Formula & Space group & System & Method & Result \\
\hline
SrHgCl4 & I41/a & at 300 K & ML-r2SCAN+rVV10 & Wigner coherence term as a percentage of total κL 31.6 \\
tetragonal Rh3CoBa2Sb4 & P-4m2, #115 & - & ML-DFT-r2SCAN & Im ε_inter at ħω = 0.75 eV 36.5 \\
Al0.125Ga0.875P0.625Sb0.375/Al0.3125Ga0.6875As interface, (001) orientation, at the in-plane lattice constant of GaAs & - & - & ML-HSE06+SOC & predicted bandgap of the first layer 1.39 eV \\
PbZrO3(100) deposited on Si(100) & - & - & ML-r2SCAN+rVV10 & interface dipole -1.07 eV \\